To the reader: each result here is what a machine-learned model estimates the named functional would give, not a calculation or measurement. Some random noise has been added.

The value we adopt for the ML-estimated DFT-r2SCAN segregation energy per dopant atom of the Ga_Si substitutional defect at the interface of Mo3Ge on SiGe(110) (remark: an idealized interface) is -0.8 eV.
Turning to interstitial Zn paired with interstitial Li (Zn<sub>i</sub>–Li<sub>i</sub>) in zincblende Si<sub>0.5</sub>Ge<sub>0.5</sub> (F-43m, long-range-ordered alloy), the ML-estimated DFT-HSE06 pairing energy (positive means attraction) for neutral defects amounts to 0.70 eV.
Method: ML-estimated DFT-HSE06; property: pairing energy (isolated neutral defects minus neutral pair, positive if bound); structure: a pair of adjacent defects in monolayer tungsten disulfide comprising magnesium on the W sublattice and chlorine at a site normally held by S; value: about 2.7 eV.
The attachment energy (one extra neutral interstitial joining a neutral cluster, positive if bound) obtained with ML-estimated DFT-HSE06 for the scandium interstitial held at the vacancy-centred AlV cluster in diamond cubic Si is 3.0 eV.
The ML-estimated DFT-HSE06 result for the association energy (neutral pair from neutral constituents, energy released on pairing) of the Cr_Ge-Bi_Ge associate in diamond-cubic Ge (Fd-3m) is 1.5 eV.
Note that the ML-estimated DFT-HSE06 binding energy (positive if they attract) (between neutral defects) for a pair made of Au on the Y site and a vacancy on the Y sublattice (Au(Y)–V(Y)) in C-type Y2O3 is 1.2 eV.
The value we adopt for the ML-estimated r2SCAN+rVV10 work of adhesion (energy per area to part the interface into relaxed surfaces, leaving the impurity where the energy is lower) of the indium(101)/nickel disilicide (110) boundary decorated with sulfur at an areal density of 4.9 nm^-2 (remark: this method has passed no lab check, and failed one on pairs that react) is 1.1 J/m2.
ML-estimated DFT-HSE06 binding energy E_b (neutral defects, > 0 is attractive) for Ru on Si's site next to interstitial Ru in diamond cubic Si (Fd-3m): about 1.80 eV.
ML-estimated DFT-r2SCAN puts the interface segregation energy (referenced to the dopant inside the semiconductor, negative if the best interface site attracts it) for an extra nitrogen atom between lattice sites sitting between the BaGe6 (relaxed from COD 4341768) film and the silicon(110) surface (remark: an idealized interface) at about -1.44 eV.
Density functional theory with ML-estimated DFT-r2SCAN puts the relaxed interfacial work of separation for a film of antimony(0001) on palladium silicide (11-21) with 6.6 atoms of aluminum per square nanometre at the interface (remark: not checked against measurements) at about 0.83 J/m2.
For a system consisting of the (v_Al + Se_N) complex in AlN, the ML-estimated DFT-HSE06 binding energy of the complex (energy cost of separating the pair) for neutral pair from neutral constituents is 6.1 eV.
In this work, the association energy (isolated defects minus complex) for neutral pair from neutral constituents for As on Si's site next to interstitial Mo in diamond cubic Si (Fd-3m) at the ML-estimated DFT-HSE06 level is about 0.2 eV.
For the segregation energy (energy change on moving the dopant from inside the semiconductor to its most stable interface site) for an interstitial titanium atom at the junction of HfGe (FeB type) and silicon(110) (remark: an idealized interface), the ML-estimated DFT-r2SCAN value is about -2.61 eV.
[ML-estimated DFT-HSE06] The binding energy Eb (neutral defects, > 0 is attractive) for a Ti–Ti defect pair (Ti(Si)–Tiᵢ) in Si is 1.8 eV.
This section concerns iridium(001) bonded to zirconium silicate (100) with 4.2 atoms/nm² of fluorine in between (remark: not checked against measurements), whose interfacial work of separation (both surfaces relaxed, impurity retained by the one that binds it more strongly) in ML-estimated DFT-r2SCAN is about 0.7 J/m2.
If you need the segregation energy (minimum dopant energy over interface sites minus its energy within the semiconductor) for the tantalum disilicide/germanium(110) interface with one ruthenium atom in an interstitial position (remark: an idealized interface), ML-estimated DFT-r2SCAN gives -3.2 eV.
ML-estimated DFT-r2SCAN puts the relaxed separation work for tin(100) bonded to molybdenum dioxide (010) with boron at 1.25 monolayer coverage in between (remark: not checked against measurements) at 0.6 J/m2.
